These notes report only estimates from a machine-learned model of what the named methods would give, not calculations or measurements. Some random noise has been added.

Based on estimated r2SCAN meta-GGA, the segregation energy (best interface site versus semiconductor bulk, negative values favour pile-up) for one C atom in place of a host Si atom at the interface that Si(100) forms with a-SnO2 (remark: an idealized interface; a learned potential made the glass) is estimated at -1.7 eV.
We report the estimated HSE06 hybrid DFT binding energy for neutral pair from neutral constituents (energy cost of separating the pair) for C<sub>Si</sub>-Co<sub>i</sub> in diamond cubic elemental silicon (Fd-3m) as 0.6 eV.
Going by estimated HSE06 hybrid DFT, the neutral-interstitial binding energy for the complex formed when Au at an interstitial site joins a complex of one vacancy and three N on adjoining lattice sites in diamond cubic Si (Fd-3m) should be about 3.52 eV.
If estimated HSE06 hybrid DFT is used for the complex formed when Hf at an interstitial site joins the In3V complex in elemental silicon (Si) (remark: all defects neutral), the resulting interstitial-to-cluster binding energy is 1.65 eV.
With the estimated r2SCAN meta-GGA functional, the solute segregation energy (energy with the dopant at its preferred interface site less that with it in the semiconductor) for S substituting for Si at an interface site in the Ti/SiGe(110) stack (remark: an idealized interface) works out to -3.2 eV.
For F at an interstitial site sitting between the La film and the Si(111) surface (remark: an idealized interface), the estimated r2SCAN meta-GGA bulk-to-interface segregation energy is -4.0 eV.
Note that the estimated r2SCAN meta-GGA dopant segregation energy for the TaB2/Si(100) interface with Te substituting for Si (remark: an idealized interface) is about -1.32 eV.
